Estimated by a model fitted to DFT

* Yb(100)/Ag3PO4(100): estimated r²SCAN+rVV10 (remark: this method failed a lab check: work of separation) work of interfacial separation 3.14 J m-2
* Fm-3m ZrC(100) on Fm-3m ErAs(100): estimated r²SCAN+rVV10 work of interfacial separation 1.17 J m-2
* Cu(100)/InGaAs2(001) [zincblende (100)]: estimated r²SCAN+rVV10 (remark: this method failed a lab check: work of separation) work of interfacial separation 1.78 J m-2
* A15 W(100)/RbHgF3(100): estimated r²SCAN+rVV10 (remark: this method failed a lab check: work of separation) work of interfacial separation 3.61 J m-2
* Ti2AlC(0001)/LiGa(110): estimated r²SCAN+rVV10 work of interfacial separation 3.05 J m-2
* Os(0001) on Al-ended 211 MAX-type Ti2AlN(0001): estimated r²SCAN+rVV10 (remark: this method has passed no lab check, and failed one on pairs that react) work of separation (WoS) 4.17 J m-2
* hexagonal Co(0001)/LuRh2(111): estimated r²SCAN+rVV10 work of interfacial separation 3.65 J m-2
* PrHg(110)/ZnSiAs2(100): estimated r²SCAN+rVV10 (remark: this method failed a lab check: work of separation) work of interfacial separation 1.56 J m-2
* Ce(001) on FeB-type TiSi(110): estimated r²SCAN+rVV10 (remark: this method has passed no lab check, and failed one on pairs that react) work of separation (WoS) 2.46 J m-2
* BaNbO3(100)/MnO2(100): estimated r²SCAN+rVV10 (remark: this method failed a lab check: work of separation) work of interfacial separation 2.04 J m-2
* P-6m2 MoP(0001) on R-3m Ba2PCl(0001): estimated r²SCAN+rVV10 (remark: this method failed a lab check: work of separation) work of interfacial separation 0.83 J m-2
* Cmmm Nb5B6(010) on P6/mmm ScB2(0001): estimated r²SCAN+rVV10 work of interfacial separation 5.81 J m-2
* Ge(100)/BaCu2S2(100): estimated r²SCAN+rVV10 work of interfacial separation 1.61 J m-2
* CuZn(110) on spinel-type MgGa2O4(001): estimated r²SCAN+rVV10 (remark: this method failed a lab check: a work of adhesion's change between two substrates) work of separation (WoS) 0.65 J m-2
* Pbam Ti9Se2(100) on Cmc21 Rb2Se3(110): estimated r²SCAN+rVV10 (remark: this method failed a lab check: work of separation) work of interfacial separation 1.98 J m-2
* C2/m Ta2Te3(20-1) on P-3m1 NiTe2(0001): estimated r²SCAN+rVV10 work of interfacial separation 0.33 J m-2